Provenance: each value below was estimated by a machine-learned model emulating the named method, and none was calculated or measured. Some random noise has been added.

For a system consisting of an aluminum interstitial adjacent to beryllium substituting for gallium (Al_i–Be_Ga) in GaN, the surrogate DFT-HSE06 binding energy (positive if they attract) (between neutral defects) is 5.34 eV.
In surrogate DFT-HSE06, the pairing energy (neutral pair from neutral constituents, energy cost of separating the pair) associated with a Be substitutional on Sc paired with a native Sc interstitial in cubic scandium sesquioxide is 7.2 eV.
The surrogate r²SCAN+rVV10 value of the interfacial work of separation for Ni(001)/fluorite-structured SrF2(111) with C at a coverage of 0.25 ML between film and substrate (remark: this method failed a lab check: a work of adhesion's change between two substrates) is 0.6 J/m2.
In the surrogate DFT-HSE06 description of a complex of a Cr substitutional and a Se substitutional in α-Ge, the Eb (positive = bound) for neutral pair from neutral constituents is about 1.58 eV.
Using surrogate r²SCAN+rVV10, we find that the impurity-modified work of separation for the TiAl(101)-on-anti-CdI2-structured Ta2C(01-12) interface carrying B at 1/4 monolayer coverage (remark: this method has passed no lab check, and failed one on pairs that react) is about 4.1 J/m2.
In surrogate DFT-HSE06, the attachment energy (one extra neutral interstitial joining a neutral cluster, positive if bound) associated with diamond cubic Si (Fd-3m) containing Fe at an interstitial site attached to the Se4V cluster is about 0.9 eV.
For the defect-pair binding energy for an adsorbed Mo atom with Br substituting for S as its nearest neighbour in MoS2 monolayer (remark: all defects neutral), the surrogate DFT-HSE06 value is 2.1 eV.
Evaluating the pairing energy for neutral defects (energy released on pairing) for a pair made of a Ti interstitial and a Mo interstitial in Cu2O (Pn-3m, No. 224) with surrogate DFT-HSE06 gives 1.19 eV.
Q: What is the surrogate DFT-HSE06 binding energy (positive if they attract) (between neutral defects) for the (C_{Ce} + Bi_{O}) complex in fluorite ceric oxide? A: 8.0 eV.
Next is a nearest-neighbor Sn_Ge–Au_i pair in Ge, where surrogate DFT-HSE06 puts the binding energy E_b for neutral pair from neutral constituents (positive means attraction) at about 0.4 eV.
Surrogate DFT-r2SCAN predicts the bulk-to-interface segregation energy for Ti at an interstitial site at the interface of SiGe(100) with an overlayer of a-Hf0.7Al0.3O1.59N0.18 (remark: an idealized interface; a learned potential made the glass) to be about -1.43 eV.
Next is S substituting for Ge at the plane of contact between Y and Ge(100) (remark: an idealized interface), where surrogate DFT-r2SCAN puts the interfacial dopant segregation energy at -4.13 eV.
Result for the Nb(110)-on-SrO-terminated cubic perovskite-structured SrTiO3(001) interface carrying 1.1e15 B atoms per square centimetre (remark: this method failed a lab check: a work of adhesion's change between two substrates), surrogate r²SCAN+rVV10 level, relaxed interfacial work of separation: about 1.6 J/m2.
The surrogate DFT-HSE06 value of the pair dissociation energy (energy needed to split the neutral pair into isolated neutral defects) for F on the Mo sublattice with substitutional P on the Te site as its nearest neighbour in MoTe2 monolayer is 2.1 eV.
We report the surrogate r²SCAN+rVV10 work of separation (relaxed, with the impurity staying on whichever surface gives the lower energy) for an interface holding 7.8 atoms/nm² of Si between Tl(0001) and TaN-terminated ε-Fe2N-structured Ta2N(11-21) (remark: this method has passed no lab check, and failed one on pairs that react) as 0.7 J/m2.
Note on an overlayer of W(110) on rhombohedral perovskite-structured LaAlO3(11-20) with O at a dose of 8.7e14 cm^-2 at the buried interface (remark: this method failed a lab check: a work of adhesion's change between two substrates): relaxed film-substrate work of separation with surrogate r²SCAN+rVV10 is about 2.0 J/m2.
